# Surrogate-model predictions (not first-principles results)

The Fe(Mg) defect in MgB2C2 in Cmce was studied in ML-hybrid DFT (HSE06) (remark: further charges may be stable), where its (+1/0) CTL above the VBM equals 0.07 eV.
Within ML-hybrid DFT (HSE06), the F(O) defect in PdGeO4 in C2/m (remark: further charges may be stable) is found to have a (+1/0) CTL above the VBM of 1.94 eV.
Al on Ca's site in CaAlInS4 in P1 was studied in ML-DD-RSH-CAM (remark: further charges may be stable), where its (+1/0) CTL above the VBM equals 2.78 eV.
The Hg(S) defect in CuHg2BS4 in I-42m was studied in ML-hybrid DFT (HSE06) (remark: further charges may be stable), where its (+1/0) CTL above the VBM equals 1.04 eV.
The F(O) defect in V2O5 in C2/m was studied in ML-r2SCAN+rVV10 with HSE06 band edges (remark: further charges may be stable), where its (+1/0) CTL above the VBM equals 2.48 eV.
Within ML-hybrid DFT (HSE06), the S(i) defect in Ca3ZnCd2S6 in Pmc21 (remark: further charges may be stable) is found to have a (+1/0) CTL above the VBM of 0.57 eV.
The V(N) defect in Sr4MgSi2N6 in Fddd was studied in ML-DD-RSH-CAM (remark: further charges may be stable), where its (+1/0) CTL above the VBM equals 3.02 eV.
Within ML-hybrid DFT (HSE06), Rb on Tl's site in TlRbZrS4 in Imma (remark: further charges may be stable) is found to have a (+1/0) CTL above the VBM of 0.52 eV.
Within ML-r2SCAN with HSE06 band edges, Mo on V's site in MgV2O6 in Pbcn (remark: further charges may be stable) is found to have a (+1/0) CTL above the VBM of 2.55 eV.
The H(i) defect in Ca2ZnN2 in I4/mmm was studied in ML-DD-RSH-CAM (remark: further charges may be stable), where its (+1/0) CTL above the VBM equals 1.75 eV.
The Se(i) defect in ordered CaTe0.2Se0.8 in R-3m was studied in ML-r2SCAN+rVV10 with HSE06 band edges (remark: further charges may be stable), where its (+1/0) CTL above the VBM equals 0.01 eV.
The O(N) defect in Ba4Ca6Mg3Pa2N12 in Pc was studied in ML-hybrid DFT (HSE06) (remark: further charges may be stable), where its (+1/0) CTL above the VBM equals 2.28 eV.